Estimates for ideal, clean interfaces

Crystal & Method & Remark & Result \\
\hline
monoclinic gallium oxide (100)/orthorhombic iron diselenide (010) & surrogate r2SCAN+rVV10 & - & work per unit area to separate the interface into two free surfaces 0.3 J m⁻² \\
cubic barium fluoride (110)/trigonal neodymium oxysulfide (0001) & surrogate r2SCAN+rVV10 & - & work per unit area to separate the interface into two free surfaces 0.6 J m⁻² \\
tetragonal cobalt distannide (101)/cubic FeNi$_3$(110) & surrogate r2SCAN+rVV10 & - & work per unit area to separate the interface into two free surfaces 3 J m⁻² \\
cubic FeNi$_3$(111)/rhombohedral cesium oxide (0001) & surrogate r2SCAN+rVV10 & this method failed a lab check: work of separation & work per unit area to separate the interface into two free surfaces 0.7 J m⁻² \\
Fm-3m Cu(111) on P63/mmc Tl(0001) & surrogate r2SCAN+rVV10 & - & work per unit area to separate the interface into two free surfaces 1.8 J m⁻² \\
orthorhombic nickel diantimonide (010)/orthorhombic BaPd(010) & surrogate r2SCAN+rVV10 & - & work per unit area to separate the interface into two free surfaces 1.4 J m⁻² \\
cubic Co$_2$MnGe(110)/cubic barium zirconate (110) & surrogate r2SCAN+rVV10 & this method failed a lab check: work of separation & work per unit area to separate the interface into two free surfaces 1.7 J m⁻² \\
orthorhombic Y$_3$Ge$_5$(010)/hexagonal aluminum nitride (11$\bar{2}$0) & surrogate r2SCAN+rVV10 & this method failed a lab check: work of separation & work per unit area to separate the interface into two free surfaces 1.4 J m⁻² \\
hexagonal Ti$_2$AlC(0001)/orthorhombic Pd$_3$S(111) & surrogate r2SCAN+rVV10 & - & work per unit area to separate the interface into two free surfaces 4.6 J m⁻² \\
tetragonal Pt$_3$Ge(112)/hexagonal zirconium diboride (10$\bar{1}$1) & surrogate r2SCAN+rVV10 & - & work per unit area to separate the interface into two free surfaces 4.1 J m⁻² \\
Ni(111) on Na2O(110) (antifluorite structure) & surrogate r2SCAN+rVV10 & this method failed a lab check: a work of adhesion's change between two substrates & reversible work per unit area to separate the interface into two free surfaces 1.3 J m⁻² \\
orthorhombic HfGeTe$_4$(010)/tetragonal Si$_3$Ge(112) [diamond structure (110)] & surrogate r2SCAN+rVV10 & - & work per unit area to separate the interface into two free surfaces 0.8 J m⁻² \\
Pd(001) on Li2CO3(001) (zabuyelite structure) & surrogate r2SCAN+rVV10 & this method failed a lab check: a work of adhesion's change between two substrates & reversible work per unit area to separate the interface into two free surfaces 0.6 J m⁻² \\
cubic MgAu(110)/cubic lanthanum hafnate (110) & surrogate r2SCAN+rVV10 & this method failed a lab check: work of separation & work per unit area to separate the interface into two free surfaces 0.9 J m⁻² \\
Fm-3m LaP(100) on R-3m Sb2Te2Se(0001) & surrogate r2SCAN+rVV10 & - & work per unit area to separate the interface into two free surfaces 0.4 J m⁻² \\
hexagonal Pt$_2$Si$_3$(0001)/cubic LaCd(100) & surrogate r2SCAN+rVV10 & - & work per unit area to separate the interface into two free surfaces 3.2 J m⁻² \\
tetragonal lutetium orthovanadate (100)/cubic gallium nitride (110) & surrogate r2SCAN+rVV10 & - & work per unit area to separate the interface into two free surfaces 0.7 J m⁻² \\
orthorhombic Pt$_2$Ge$_3$(001)/tetragonal Nb$_{21}$S$_8$(100) & surrogate r2SCAN+rVV10 & - & work per unit area to separate the interface into two free surfaces 3.1 J m⁻² \\
tetragonal yttrium disilicide (103)/cubic sodium(110) & surrogate r2SCAN+rVV10 & - & work per unit area to separate the interface into two free surfaces 1 J m⁻² \\
orthorhombic Cu$_3$Sn(001)/cubic sodium(100) & surrogate r2SCAN+rVV10 & - & work per unit area to separate the interface into two free surfaces 1.3 J m⁻² \\
orthorhombic diniobium carbide (100)/cubic iron(II,III) oxide (111) & surrogate r2SCAN+rVV10 & - & work per unit area to separate the interface into two free surfaces 3.8 J m⁻² \\
hexagonal zinc oxide (10$\bar{1}$0)/orthorhombic lanthanum borate (101) & surrogate r2SCAN+rVV10 & - & work per unit area to separate the interface into two free surfaces 1.1 J m⁻² \\
hexagonal ZrNi$_3$(10$\bar{1}$0)/cubic gallium arsenide (110) & surrogate r2SCAN+rVV10 & this method failed a lab check: work of separation & work per unit area to separate the interface into two free surfaces 2.5 J m⁻² \\
hexagonal molybdenum phosphide (0001)/tetragonal dihafnium silicide (101) & surrogate r2SCAN+rVV10 & - & work per unit area to separate the interface into two free surfaces 4.3 J m⁻² \\